Machine-learning estimates, not calculations

surrogate r2SCAN+rVV10 predicts that InNbO4(010) (P2/c) covered by Al(110) (Fm-3m) (remark: this method failed a lab check: work of separation) has a work of separation per unit area of 1.73 J/m^2.
surrogate r2SCAN+rVV10 gives P-3m1 HfTe2(0001) on Cmce BaB2Se6(001) (remark: this method failed a lab check: work of separation) a work of separation per unit area of 0.26 J/m^2.
surrogate r2SCAN+rVV10 predicts that a TiN(001) coating on Sr-terminated orthorhombic perovskite-type SrHfO3(010) (remark: this method failed a lab check: a work of adhesion's change between two substrates) has an interface separation energy of 1.05 J/m^2.
surrogate r2SCAN+rVV10 gives Fm-3m Co2FeSi(100) on P-3m1 La2O2Se(01-11) (remark: this method failed a lab check: work of separation) a work of separation per unit area of 1.82 J/m^2.
surrogate r2SCAN+rVV10 predicts that a V(110) coating on CuAl2-type W2B(101) (remark: this method has passed no lab check, and failed one on pairs that react) has an interface separation energy of 5.65 J/m^2.
surrogate r2SCAN+rVV10 predicts that BaNiO3(10-10) (P63/mmc) covered by Co2Si(001) (Pnma) (remark: this method failed a lab check: work of separation) has a work of separation per unit area of 0.9 J/m^2.
surrogate r2SCAN+rVV10 gives CoAl(110) (Pm-3m) covered by TaS2(0001) (P63/mmc) a work of separation per unit area of 1.93 J/m^2.
surrogate r2SCAN+rVV10 gives Pm-3m RuAl(111) on Pnma ThS2(001) (remark: this method failed a lab check: work of separation) a work of separation per unit area of 2.84 J/m^2.
surrogate r2SCAN+rVV10 gives a Rh(001) coating on wurtzite-type GaN(11−20) (remark: this method failed its lab check) an interface separation energy of 2.62 J/m^2.
surrogate r2SCAN+rVV10 predicts that ErAuSn(110) (F-43m) covered by ZrN(100) (Fm-3m) (remark: this method failed a lab check: work of separation) has a work of separation per unit area of 1.94 J/m^2.
surrogate r2SCAN+rVV10 predicts that Ta2Se(001) (P4/nmm) covered by TaSi2(0001) (P6422) has a work of separation per unit area of 0.91 J/m^2.
surrogate r2SCAN+rVV10 predicts that an Y(0001) coating on wurtzite-type AlN(10−10) (remark: this method failed its lab check) has an interface separation energy of 2.65 J/m^2.
surrogate r2SCAN+rVV10 gives Fe2B(101) (I4/mcm) covered by MnPd(001) (P4/mmm) a work of separation per unit area of 3.77 J/m^2.
surrogate r2SCAN+rVV10 predicts that an Y(0001) coating on anti-rutile-type Ti2N(101) (remark: this method has passed no lab check, and failed one on pairs that react) has an interface separation energy of 2.63 J/m^2.
surrogate r2SCAN+rVV10 predicts that B(11-20) (R-3m) covered by AlGaAs2(100) (P-4m2) [zincblende (110)] has a work of separation per unit area of 1.63 J/m^2.
surrogate r2SCAN+rVV10 predicts that I4/mmm Y2BiO2(103) on Fm-3m Rh(110) has a work of separation per unit area of 2.37 J/m^2.
surrogate r2SCAN+rVV10 gives Pm-3m NbRh3(111) on Fm-3m Cu(111) a work of separation per unit area of 3.95 J/m^2.
surrogate r2SCAN+rVV10 gives Ti2InN(0001) (P63/mmc) covered by TiIr3(110) (Pm-3m) a work of separation per unit area of 6.18 J/m^2.
surrogate r2SCAN+rVV10 gives P-4m2 AlInAs2(100) [zincblende (110)] on Pnma CaZrO3(001) a work of separation per unit area of 1.82 J/m^2.
surrogate r2SCAN+rVV10 gives KAuO2(001) (Pmmm) covered by Pt6Si5(001) (P21/m) (remark: this method failed a lab check: work of separation) a work of separation per unit area of 0.45 J/m^2.
surrogate r2SCAN+rVV10 predicts that MgF2(100) (P42/mnm) covered by Bi(01-12) (R-3m) (remark: this method failed a lab check: work of separation) has a work of separation per unit area of 0.23 J/m^2.
surrogate r2SCAN+rVV10 predicts that a Be(0001) coating on tugarinovite-type WO2(100) (remark: this method has passed no lab check, and failed one on pairs that react) has an interface separation energy of 1.65 J/m^2.
surrogate r2SCAN+rVV10 gives Na2O(110) (Fm-3m) covered by HfC(100) (Fm-3m) (remark: this method failed a lab check: work of separation) a work of separation per unit area of 1.17 J/m^2.
surrogate r2SCAN+rVV10 gives TaSb2(20-1) (C2/m) covered by Ti(0001) (P63/mmc) a work of separation per unit area of 3.03 J/m^2.
surrogate r2SCAN+rVV10 gives KMnF3(111) (Pm-3m) covered by Ti3AlC2(0001) (P63/mmc) (remark: this method failed a lab check: work of separation) a work of separation per unit area of 2.61 J/m^2.
surrogate r2SCAN+rVV10 gives Nb3Au(100) (Pm-3n) covered by Rh(100) (Fm-3m) a work of separation per unit area of 5.51 J/m^2.
surrogate r2SCAN+rVV10 predicts that MgGeP2(110) (I-42d) covered by In(110) (I4/mmm) (remark: this method failed a lab check: work of separation) has a work of separation per unit area of 0.92 J/m^2.
surrogate r2SCAN+rVV10 predicts that YRh2(111) (Fd-3m) covered by Ag3Sn(100) (Pmmn) has a work of separation per unit area of 2.62 J/m^2.
surrogate r2SCAN+rVV10 gives SiO2(101) (P41212) covered by TaS2(0001) (P63/mmc) (remark: this method failed a lab check: work of separation) a work of separation per unit area of 1.02 J/m^2.
surrogate r2SCAN+rVV10 gives F-43m BeTe(110) on I-42d AgGaS2(101) a work of separation per unit area of 0.35 J/m^2.
surrogate r2SCAN+rVV10 gives Fd-3m Si(100) on Pbca ZnSb(001) a work of separation per unit area of 1.34 J/m^2.
surrogate r2SCAN+rVV10 predicts that NbRh3(100) (Pm-3m) covered by Ni2In3(10-10) (P-3m1) has a work of separation per unit area of 3.78 J/m^2.